ML-r²SCAN gives RuTa/a-Al2O3, with 2 interfacial O atoms per nm² (remark: a learned potential made the glass) a work per unit area to separate the interface without relaxation of 2.66 J m-2. ML-r²SCAN gives largely disordered Al3Y/a-HfO2, with 4.5 interfacial O atoms per nm² (remark: a learned potential made the glass) a work per unit area to separate the interface without relaxation of 3.12 J m-2. ML-r²SCAN predicts that Pd3Ta/a-Al2O3 (remark: a learned potential made the glass) has a work per unit area to separate the interface without relaxation of 1.30 J m-2. ML-r²SCAN predicts that crystalline WNbC2/a-Al2O3 (remark: a learned potential made the glass) has a work per unit area to separate the interface without relaxation of 1.11 J m-2. ML-r²SCAN predicts that Rh3Al/a-HfO2 (remark: a learned potential made the glass) has a work per unit area to separate the interface without relaxation of 2.10 J m-2. ML-r²SCAN predicts that Be3Pt/a-ZrO2, with 7 interfacial O atoms per nm² (remark: a learned potential made the glass) has a work per unit area to separate the interface without relaxation of 3.95 J m-2. ML-r²SCAN predicts that largely disordered Sc3Ir/a-Al2O3 (remark: a learned potential made the glass) has a work per unit area to separate the interface without relaxation of 4.26 J m-2. ML-r²SCAN predicts that ReTc/a-SiO2 (remark: a learned potential made the glass) has a work per unit area to separate the interface without relaxation of 1.42 J m-2. ML-r²SCAN predicts that crystalline Mo3NbC4/a-HfO2 (remark: a learned potential made the glass) has a work per unit area to separate the interface without relaxation of 1.34 J m-2. ML-r²SCAN gives CaNb on amorphous SiO2 (remark: a learned potential made the glass) a work per unit area to separate the interface without relaxation of 2.72 J m-2. ML-r²SCAN gives Pd3Ru/a-HfO2 (remark: a learned potential made the glass) a work per unit area to separate the interface without relaxation of 1.31 J m-2. ML-r²SCAN gives crystalline HfTiC2/a-Al2O3, with 7 interfacial O atoms per nm² (remark: a learned potential made the glass) a work per unit area to separate the interface without relaxation of 1.95 J m-2. ML-r²SCAN predicts that PtSn/a-HfO2 (remark: a learned potential made the glass) has a work per unit area to separate the interface without relaxation of 0.55 J m-2. ML-r²SCAN gives crystalline V3TaC4/a-ZrO2 (remark: a learned potential made the glass) a work per unit area to separate the interface without relaxation of 1.53 J m-2. ML-r²SCAN gives Cr3Mo on amorphous Al2O3 (remark: a learned potential made the glass) a work per unit area to separate the interface without relaxation of 2.49 J m-2. ML-r²SCAN gives crystalline Ni3W/a-SiO2 (remark: a learned potential made the glass) a work per unit area to separate the interface without relaxation of 1.12 J m-2. ML-r²SCAN predicts that crystalline Ti3AlN4/a-ZrO2, with 7 interfacial O atoms per nm² (remark: a learned potential made the glass) has a work per unit area to separate the interface without relaxation of 5.24 J m-2. ML-r²SCAN gives FeMo/a-HfO2 (remark: a learned potential made the glass) a work per unit area to separate the interface without relaxation of 2.77 J m-2. ML-r²SCAN gives TaHf/a-HfSiO4 (remark: a learned potential made the glass) a work per unit area to separate the interface without relaxation of 2.78 J m-2. ML-r²SCAN predicts that AuRu/a-Al2O3 (remark: a learned potential made the glass) has a work per unit area to separate the interface without relaxation of 0.52 J m-2. ML-r²SCAN predicts that Y3Mg/a-SiO2 (remark: a learned potential made the glass) has a work per unit area to separate the interface without relaxation of 3.14 J m-2. ML-r²SCAN gives WSr/a-SiO2 (remark: a learned potential made the glass) a work per unit area to separate the interface without relaxation of 2.52 J m-2. ML-r²SCAN gives IrSr/a-HfO2 (remark: a learned potential made the glass) a work per unit area to separate the interface without relaxation of 2.42 J m-2. ML-r²SCAN predicts that Ag3V/a-Al2O3 (remark: a learned potential made the glass) has a work per unit area to separate the interface without relaxation of 0.69 J m-2.